Rough figures, taken from calculations and perturbed at random.

In this work, the electron barrier for CoSi(100) on a LiI(100) substrate (remark: this method failed a lab check: a barrier's change between two metals on one substrate) at the approximate r2SCAN+rVV10 with HSE06 band edges level is 2.3 eV.
Using approximate r2SCAN with HSE06 band edges, we find that the electron barrier for the Y3Si5–Si(110) interface, with interfacial Mg (remark: this method failed its lab check) is about 0.51 eV.
With approximate r2SCAN+rVV10 with HSE06 band edges, the electron barrier for Ti(11-20)/1L PbI2 (remark: the sheet didn't stay whole; this method failed a lab check: a barrier's change between two contacts, against spectra) is 1.1 eV.
The predicted electron barrier for amorphous Mg2Nb2O7 on GaAs (remark: a learned potential made the glass; this method failed its lab check), using approximate r2SCAN with hybrid band edges, is about 0.6 eV.
Approximate r2SCAN+rVV10 with HSE06 band edges predicts the electron barrier for a film of Ni(001) on NaF(001) to be about 3.29 eV.
Entry for a film of In(101) on tetragonal zirconia-structured HfO2(001): approximate r2SCAN+rVV10 with HSE06 band edges electron barrier = about 0.92 eV.
Based on approximate r2SCAN with HSE06 band edges, the electron barrier for the Pd2Ga–α-Ga2O3(0001) interface (remark: this method failed its lab check) is estimated at about 1.53 eV.
If approximate r2SCAN with HSE06 band edges is used for the ZrCr2–GaN(000-1) interface (remark: this method failed its lab check), the resulting electron barrier is about 1.64 eV.
Evaluating the electron barrier for I4/m Hf5Te4(110) on P63/mmc LiNbO2(0001) (remark: this method failed a lab check: a barrier's change between two metals on one substrate) with approximate r2SCAN+rVV10 with HSE06 band edges gives about 2.23 eV.
We consider the a-Dy2O3/SiGe insulator-semiconductor interface (remark: a learned potential made the glass; this method failed its lab check; 4f levels left out), for which the approximate r2SCAN with hybrid band edges electron barrier is about 1.7 eV.
The approximate r2SCAN+rVV10 with HSE06 band edges functional places the electron barrier for Cr3C(010) on a cubic GaN(110) substrate (remark: this method failed a lab check: a barrier's change between two metals on one substrate) at about 0.60 eV.
Applied to Au(110)/1L α-In2Se3 (octahedral In down) (remark: this method failed a lab check: a barrier's change between two contacts, against spectra), approximate r2SCAN+rVV10 with HSE06 band edges gives the electron barrier as about -0.47 eV.
We report the approximate r2SCAN with HSE06 band edges electron barrier for Mo3S4 on InAs(001) (remark: this method failed its lab check) as about -0.92 eV.
The approximate r2SCAN+rVV10 with HSE06 band edges value of the electron barrier for CrB4(100) on an OsAl2(001) substrate (remark: this method failed a lab check: a barrier's change between two metals on one substrate) is about 0.8 eV.
